Predictions of a model fitted to DFT for possibly hypothetical materials (not simulated directly):

When amorphous Ta81N19 oxide is calculated with ML-r2SCAN+rVV10 (remark: a learned potential made the glass), the formation energy is -2.83 eV/atom.
We ran ML-r2SCAN+rVV10 on melt-quenched amorphous 44.9Al$_2$O$_3$·43.5HfO$_2$·11.6ZrO$_2$ (remark: a learned potential made the glass) and found that its formation energy is -3.43 eV/atom.